Estimated by a model fitted to DFT

LiTaO3, diffusing H interstitials, q = -1, rhombohedral
functional: surrogate HSE06
kinetic barrier to long-range diffusion: 0.75 eV

quartz-type GeO2, vacancy of Ge next to interstitial K
functional: surrogate HSE06
binding energy of the complex formed via v_Ge(-1) + K_i(+1) → v_Ge–K_i(0): 3.02 eV

SrTiO3 (space group I4/mcm), Ni migration by the interstitial mechanism, tetragonal, charge 0
functional: ML-HSE06
migration barrier: 1.24 eV

hafnon, HfSiO4, As occupying one Si site and Al on the Hf sublattice on neighbouring sites
functional: ML-HSE06
fixed-charge binding energy (q = -2): 0.06 eV